Surrogate-model predictions for real and hypothetical materials.

With ML-r2SCAN with HSE06 band edges, we obtain for interstitial H in Sr3ZrSi2O9 (P21/c) (in the growth that favours it most) (remark: further charges may be stable) a ΔH_f (E_F = E_VBM + E_g/2) of 1.07 eV. With ML-r2SCAN with HSE06 band edges, we obtain for O on F's site in LiPaF6 (R-3) (in the growth that favours it most) (remark: further charges may be stable) a ΔH_f (E_F = E_VBM + E_g/2) of 2.03 eV. With ML-r2SCAN with HSE06 band edges, we obtain for substitutional Pb on the Bi site (Pb_Bi) in rhombohedral silver bismuth selenide (AgBiSe2) (R-3m, No. 166) (under the most favorable growth conditions for the defect) (remark: further charges may be stable) a ΔH_f (E_F = E_VBM + E_g/2) of -0.02 eV. Calculations on substitutional Ga on the Mg site (Ga_Mg) in monoclinic magnesium molybdenum oxide (MgMoO4) (C2/m, No. 12) (under the most favorable growth conditions for the defect) with ML-r2SCAN with HSE06 band edges (remark: further charges may be stable) yield a ΔH_f (E_F = E_VBM + E_g/2) of -0.29 eV. With ML-r2SCAN+rVV10 with HSE06 band edges, we obtain for a Cu interstitial defect (Cu_i) in monoclinic ordered MoSe0.5S1.5 (Pm, No. 6) (under the most favorable growth conditions for the defect) (remark: further charges may be stable) a ΔH_f (E_F = E_VBM + E_g/2) of 1.43 eV. With ML-r2SCAN+rVV10 with HSE06 band edges, we obtain for antisite Ba on the Pb sublattice (Ba_Pb) in tetragonal barium lead sulfide (Ba4PbS5) (I4, No. 79) (under the most favorable growth conditions for the defect) (remark: further charges may be stable) a ΔH_f (E_F = E_VBM + E_g/2) of 0.02 eV. With ML-r2SCAN with HSE06 band edges, we obtain for substitutional Si on the vanadium site (Si_V) in monoclinic V(SeO3)(OH) (C2, No. 5) (under the most favorable growth conditions for the defect) (remark: further charges may be stable) a ΔH_f (E_F = E_VBM + E_g/2) of 2.40 eV. Calculations on a H interstitial defect (H_i) in orthorhombic Ag5SbSe4 (Cmc21, No. 36) (under the most favorable growth conditions for the defect) with ML-r2SCAN with HSE06 band edges (remark: further charges may be stable) yield a ΔH_f (E_F = E_VBM + E_g/2) of 1.25 eV. With an ML model of the study of a defect (r2SCAN, against HSE06's band edges), we obtain for substitutional Ga on the Ti site (Ga_Ti) in wurtzite-derived ZnTiN2 (remark: further charges may be stable) a ΔE_f of the defect at midgap under optimal growth conditions for its formation of 0.62 eV. With ML-r2SCAN+rVV10 with HSE06 band edges, we obtain for a vacancy on the P sublattice (V_P) in hexagonal strontium indium phosphide (SrIn2P2) (P63/mmc, No. 194) (under the most favorable growth conditions for the defect) (remark: further charges may be stable) a ΔH_f (E_F = E_VBM + E_g/2) of 1.77 eV. Calculations on substitutional Ti on the Ta site (Ti_Ta) in monoclinic lutetium tantalum oxide (LuTaO4) (P2/c, No. 13) (under the most favorable growth conditions for the defect) with ML-r2SCAN with HSE06 band edges (remark: further charges may be stable) yield a ΔH_f (E_F = E_VBM + E_g/2) of -0.21 eV. Calculations on a Mg interstitial defect (Mg_i) in triclinic ordered Sb2Se0.75S2.25 (P-1, No. 2) with an ML model of the study of a defect (r2SCAN+rVV10, against HSE06's band edges) (remark: further charges may be stable) yield a ΔE_f of the defect at midgap under optimal growth conditions for its formation of 1.17 eV. With ML-r2SCAN+rVV10 with HSE06 band edges, we obtain for substitutional F on the Se site (F_Se) in orthorhombic SiSe2 (Ibam, No. 72) (under the most favorable growth conditions for the defect) (remark: further charges may be stable) a ΔH_f (E_F = E_VBM + E_g/2) of 1.71 eV. Calculations on V on Al's site in Ag2Al2SeS3 (C2) (in the growth that favours it most) with ML-r2SCAN with HSE06 band edges (remark: further charges may be stable) yield a ΔH_f (E_F = E_VBM + E_g/2) of 0.67 eV. With ML-r2SCAN with HSE06 band edges, we obtain for substitutional Se on the Sb site (Se_Sb) in half-Heusler YPtSb (under the most favorable growth conditions for the defect) (remark: further charges may be stable) a ΔH_f (E_F = E_VBM + E_g/2) of 1.69 eV. Calculations on antisite Se on the Sn sublattice (Se_Sn) in rhombohedral indium tin selenide (In4SnSe8) (R3m, No. 160) (under the most favorable growth conditions for the defect) with ML-r2SCAN with HSE06 band edges (remark: further charges may be stable) yield a ΔH_f (E_F = E_VBM + E_g/2) of 1.02 eV. Calculations on substitutional Sn on the In site (Sn_In) in hexagonal In3PO4 (P63, No. 173) (under the most favorable growth conditions for the defect) with ML-r2SCAN with HSE06 band edges (remark: further charges may be stable) yield a ΔH_f (E_F = E_VBM + E_g/2) of 0.88 eV. Calculations on a vacancy on the Br sublattice (V_Br) in tetragonal BaBi3O4SeBr (P4/nmm, No. 129) (under the most favorable growth conditions for the defect) with ML-r2SCAN with HSE06 band edges (remark: further charges may be stable) yield a ΔH_f (E_F = E_VBM + E_g/2) of -0.36 eV. Calculations on substitutional Lu on the Si site (Lu_Si) in cubic Si3N4 (Fd-3m, No. 227) (under the most favorable growth conditions for the defect) with ML-r2SCAN with HSE06 band edges (remark: further charges may be stable) yield a ΔH_f (E_F = E_VBM + E_g/2) of 4.25 eV. With ML-r2SCAN+rVV10 with HSE06 band edges, we obtain for Sb on Hf's site in Ag2CdHfSe2S2 (Fmm2) (in the growth that favours it most) (remark: further charges may be stable) a ΔH_f (E_F = E_VBM + E_g/2) of 0.88 eV. With ML-r2SCAN with HSE06 band edges, we obtain for substitutional As on the Si site (As_Si) in tetragonal ordered Cd0.5Zn0.5SiP2 (I-4, No. 82) (under the most favorable growth conditions for the defect) (remark: further charges may be stable) a ΔH_f (E_F = E_VBM + E_g/2) of 1.07 eV. Calculations on substitutional Zn on the Bi site (Zn_Bi) in monoclinic BiSb7Te12 (C2/m, No. 12) with an ML model of the study of a defect (r2SCAN+rVV10, against HSE06's band edges) (remark: further charges may be stable) yield a ΔE_f of the defect at midgap under optimal growth conditions for its formation of 0.11 eV. With ML-r2SCAN with HSE06 band edges, we obtain for substitutional K on the Ba site (K_Ba) in monoclinic BaZn2(AsO4)2 (P21/c, No. 14) (under the most favorable growth conditions for the defect) (remark: further charges may be stable) a ΔH_f (E_F = E_VBM + E_g/2) of 0.59 eV. Calculations on substitutional In on the Cd site (In_Cd) in tetragonal ordered Mg0.25Cd0.75Te (I-42m, No. 121) (under the most favorable growth conditions for the defect) with ML-r2SCAN+rVV10 with HSE06 band edges (remark: further charges may be stable) yield a ΔH_f (E_F = E_VBM + E_g/2) of 0.02 eV. With ML-r2SCAN with HSE06 band edges, we obtain for substitutional F on the Se site (F_Se) in tetragonal ordered BeTe0.6Se0.4 (I-4m2, No. 119) (under the most favorable growth conditions for the defect) (remark: further charges may be stable) a ΔH_f (E_F = E_VBM + E_g/2) of 2.31 eV. Calculations on substitutional F on the O site (F_O) in monoclinic KBaYSi2O7 (P21/c, No. 14) (under the most favorable growth conditions for the defect) with ML-r2SCAN with HSE06 band edges (remark: further charges may be stable) yield a ΔH_f (E_F = E_VBM + E_g/2) of 0.25 eV. Calculations on the Cd self-interstitial (Cd_i) in tetragonal manganese cadmium telluride (MnCd3Te4) (I-42m, No. 121) (under the most favorable growth conditions for the defect) with ML-r2SCAN+rVV10 with HSE06 band edges (remark: further charges may be stable) yield a ΔH_f (E_F = E_VBM + E_g/2) of 1.39 eV. Calculations on substitutional F on the O site (F_O) in triclinic WTe7O24 (P-1, No. 2) (under the most favorable growth conditions for the defect) with ML-r2SCAN with HSE06 band edges (remark: further charges may be stable) yield a ΔH_f (E_F = E_VBM + E_g/2) of -0.40 eV. With an ML model of the study of a defect (r2SCAN, against HSE06's band edges), we obtain for substitutional Ti on the Cu site (Ti_Cu) in tetragonal LiCuMgSnS4 (I-4, No. 82) (remark: further charges may be stable) a ΔE_f of the defect at midgap under optimal growth conditions for its formation of 2.44 eV. Calculations on substitutional Cl on the Se site (Cl_Se) in monoclinic GeIrSe (P21, No. 4) (under the most favorable growth conditions for the defect) with ML-r2SCAN with HSE06 band edges (remark: further charges may be stable) yield a ΔH_f (E_F = E_VBM + E_g/2) of 1.13 eV. With an ML model of the study of a defect (r2SCAN+rVV10, against HSE06's band edges), we obtain for substitutional O on the Ca site (O_Ca) in monoclinic Ca4AsBr5 (P21/m, No. 11) (remark: further charges may be stable) a ΔE_f of the defect at midgap under optimal growth conditions for its formation of 2.50 eV. With an ML model of the study of a defect (r2SCAN, against HSE06's band edges, with one trapped carrier's self-interaction removed), we obtain for a Cu interstitial defect (Cu_i) in trigonal nickel tungsten oxide (Ni2WO6) (P312, No. 149) (remark: further charges may be stable) a ΔE_f of the defect at midgap under optimal growth conditions for its formation of 0.43 eV.